crystal; method; remark; work of separation [J/m2]
stack of two CaMgBi2Se6 monolayers; ML-r2SCAN+rVV10; this method failed a lab check; 0.33
stack of two YGaI monolayers; ML-r2SCAN+rVV10; this method failed a lab check; 0.24
stack of two Zr5As2Te4 monolayers; ML-r2SCAN+rVV10; this method failed a lab check; 0.38
bilayer Al2Se5; ML-r2SCAN+rVV10; this method failed a lab check; 0.27
bilayer PbCl2; ML-r2SCAN+rVV10; this method failed a lab check; 0.25
stack of two PbBi2S4 monolayers; ML-r2SCAN+rVV10; this method failed a lab check; 0.28
bilayer Nb2O5; ML-r2SCAN+rVV10; this method failed a lab check; 0.44
stack of two Re3Se4Cl monolayers; ML-r2SCAN+rVV10; this method failed a lab check; 0.34
stack of two FeH3 monolayers; ML-r2SCAN+rVV10; this method failed a lab check; 0.44
stack of two NbCrSe5 monolayers; ML-r2SCAN+rVV10; this method failed a lab check; 0.41
bilayer RhS; ML-r2SCAN+rVV10; this method failed a lab check; 0.52
stack of two SiAs2 monolayers; ML-r2SCAN+rVV10; this method failed a lab check; 0.29
bilayer Fe4Te3S3; ML-r2SCAN+rVV10; this method failed a lab check; 0.34
bilayer CrLiAs2Se6; ML-r2SCAN+rVV10; this method failed a lab check; 0.27
stack of two Ca2CuO2I2 monolayers; ML-r2SCAN+rVV10; this method failed a lab check; 0.25
stack of two PdSbS monolayers; ML-r2SCAN+rVV10; this method failed a lab check; 0.50